Cr2Ni3Rh2 (No. 12) | ML-r2SCAN | ρ0λ along the best axis 11.0 ×10⁻¹⁶ Ω m²
F8MnNi3 (No. 8) | ML-r2SCAN+U | vibrational free energy F_vib at T = 200 K 37.4 meV atom⁻¹
FeGdOSc2 (No. 123) | ML-r2SCAN | Pugh ratio (K/G) 1.80
CrGeW (No. 63) | ML-r2SCAN | interband imaginary permittivity ε″ at 5 eV 14.3
As3Ca3In (No. 64) | ML-r2SCAN shifted to the HSE06 gap | optical absorption coefficient for vertical transitions at a wavelength of 589 nm 5.9 per μm
As7P3 (No. 160) | ML-r2SCAN+rVV10 | −ε′/ε″ (633 nm) 0.02
Cs2F4NpO2 (No. 12) | ML-r2SCAN | energy offset ΔE to the next same-spin valence band 1.330 eV
InMgPd (No. 62) | ML-r2SCAN | bulk resistivity times mean free path along the axis where the product is largest 19.0 ×10⁻¹⁶ Ω m²
ZnSTe (Te content 12.5%)–Al0.6875Ga0.3125As0.9375P0.0625 heterointerface on GaAs(001) | ML-HSE06 + spin-orbit coupling | predicted energy gap of Al0.6875Ga0.3125As0.9375P0.0625 1.99 eV
Cu4PdY (No. 187) | ML-r2SCAN | elastic constant C11 189 GPa
NbO2VW (No. 11) | ML-r2SCAN | Debye temperature 481 K
Ag8Li4Mo9S15 (No. 2), temp. 300 K | ML-r2SCAN | median speed of heat-carrying phonons 1.80 km s⁻¹